# Approximate values from a learned model for materials that may not exist

compound, space group, system, theory, remark, result
GeSn (6.25% Sn)/InAlP (75% In) heterojunction grown on In0.5625Al0.4375As(001), -, -, ML-HSE06 + spin-orbit coupling, this method failed a lab check, electron barrier from the first layer into the second 0.6 eV
glassy (ZnO)0.471(SnO2)0.46(Ga2O3)0.07, -, -, ML-r2SCAN, a learned potential made the glass, static dielectric constant 14
amorphous Si83La11Y6 oxynitride with 9% N, -, -, an ML model of a learned potential, -, density 2.9 g/cm³
glassy Ba0.5Zr0.5O0.913N0.391, -, -, ML-r2SCAN with HSE06's shift, a learned potential made the glass; this method failed a lab check, predicted Tauc gap 3.3 eV
ordered In0.75Ga0.25As, "P-43m, cubic", germanium-on-arsenic substitution, ML-HSE06, further charges may be stable, transition level above valence band (0/-1) 0.1 eV
GaAs/SiGe (87.5% Ge) heterojunction grown on GaAs(001), -, -, ML-HSE06 + spin-orbit coupling, this method failed a lab check, electron barrier from the first layer into the second 0.0 eV
amorphous Ca83Si17 oxide, -, -, ML-r2SCAN+rVV10, a learned potential made the glass, density 2.9 g/cm³
glassy Ge0.62Al0.38O1.626N0.122, -, -, ML-r2SCAN, a learned potential made the glass, formation energy -2.3 eV/atom
Zn3Y2Ge4, "Cmce, orthorhombic", (110) slab, an ML model of the study of adsorption in HSE06+D4 (starting from r2SCAN's structures), -, adsorption energy of F by HSE06+D4 -2.0 eV
amorphous Al2O3 with a largely disordered AuRu overlayer, -, -, ML-r2SCAN, a learned potential made the glass; this method failed a lab check, effective work function 5.0 eV
In0.5625Al0.4375As/In0.1875Al0.0625Ga0.75Sb on In0.875Al0.125As(001), -, -, ML-HSE06 + spin-orbit coupling, this method failed a lab check, hole barrier from the first layer into the second -0.9 eV
Ag2BaGeS4, "I222, orthorhombic", -, ML-r2SCAN, -, static dielectric constant 11
Ta2Cu2Be15, R-3m, -, ML-r2SCAN, -, bulk modulus 156 GPa
platinum in hexagonal close-packed cobalt at 750 K, -, -, ML-r2SCAN, -, free energy of segregation to grain boundaries -0.2 eV
glassy Ge0.85Hf0.15O1.742N0.172, -, -, ML-r2SCAN with HSE06's shift, a learned potential made the glass; this method failed a lab check, predicted Tauc gap 4.3 eV
AlScCa3Sb4, "Cc, monoclinic", "missing scandium atom, in the growth regime where the defect forms most readily", ML-r2SCAN with HSE06 band edges, further charges may be stable, formation energy with Fermi level in mid gap 1.3 eV
SnNb2O6(100) (C2/c)/MgMoN2(0001) (P6_3/mmc) stack, -, -, ML-r2SCAN+rVV10, this method failed a lab check, work of separation 2.2 J/m²
Cu2Ta6Ba2Te5O, "P1, triclinic", -, ML-HSE06, -, predicted band gap 0.0 eV
Zn0.875Cd0.125Se0.6875Te0.3125/InAlAs (56.25% In) heterojunction grown on Hg0.625Mg0.375S(001), -, -, ML-HSE06 + spin-orbit coupling, this method failed a lab check, electron barrier from the first layer into the second -0.1 eV
SrO(100) (Fm-3m)/GdGaO3(100) (Pnma) junction, -, -, ML-r2SCAN+rVV10 with HSE06 band edges, 4f levels left out, valence offset (film less substrate) 1.4 eV
lanthanum sesquioxide (La2O3), "C2/m, monoclinic", (001) slab, ML-PBEsol, -, surface energy 0.8 J/m2
Al5NaSe7, "P2_1/m, monoclinic", -, ML-r2SCAN+rVV10, -, shear modulus 16 GPa
CrSi4O11, "P1, triclinic", (010) slab, an ML model of the study of adsorption in HSE06 (starting from r2SCAN's structures), -, adsorption energy of CO by HSE06 -0.8 eV
CoSi2(110)/ML antimonene junction, -, -, ML-r2SCAN+rVV10 with HSE06 band edges, this method failed a lab check, electron barrier 0.8 eV
RbF(100) (Fm-3m)/CaZnF4(112) (I4_1/a) stack, -, -, ML-r2SCAN+rVV10, this method failed a lab check, work of separation 0.5 J/m²
"amorphous silicon aluminum tantalum oxynitride (Al/(Si+Al+Ta) = 0.35, Ta/(Si+Al+Ta) = 0.23, N/(N+O) = 0.07)", -, -, ML-r2SCAN, a learned potential made the glass, predicted gap with tail states 3.3 eV
Ag2Ti, "P6/mmm, hexagonal", (10-11) slab, ML-r2SCAN, -, surface energy 1.4 J/m2
Ba2ZrO4(001) (I4/mmm)/Fe3Al2Si3(001) (P-1) junction, -, -, ML-r2SCAN+rVV10 with HSE06 band edges, -, valence offset (film less substrate) -3.4 eV
AgZrGeSi, "P4/nmm, tetragonal", (001) slab, ML-r2SCAN, -, work function 4.2 eV
Zr3La4O12, "P-1, triclinic", -, ML-r2SCAN, -, electronic permittivity by r2SCAN 4.3
MgS/Al0.25Ga0.75As0.375P0.625 heterojunction grown on GaAs(001), -, -, ML-HSE06 + spin-orbit coupling, this method failed a lab check, hole barrier from the first layer into the second -2.2 eV
Al4Ag2La3, "C2/m, monoclinic", "vacancy-mediated silver self-diffusion, path: the easiest", ML-r2SCAN on a learned potential's paths, -, migration barrier 1.2 eV